Machine-learning estimates for possibly hypothetical materials.

formula & symmetry & system & method & remark & result \\
\hline
Co3SnO & Pm-3m & - & ML-r2SCAN meta-GGA & - & average linear thermal expansivity at T = 300 K 14.4 10⁻⁶/K \\
Cd₂HgTe₃ & P3m1 & interstitial Cd (Cdᵢ) & ML-DD-RSH-CAM & further charges may be stable & transition level ε(+1/0) measured from the VBM 1.06 eV \\
double perovskite PtCoLa₂O₆ & - & - & ML-r²SCAN+U & - & formation enthalpy -2.48 eV atom⁻¹ \\
a-SiO₂/(Po,V)Ox/a-HfO₂ (Po:V = 50:50 in the interlayer) & - & - & ML-r2SCAN meta-GGA & a learned potential made the glass; this method failed a lab check; the HfO2 is largely crystalline & ΔVth -0.791 V \\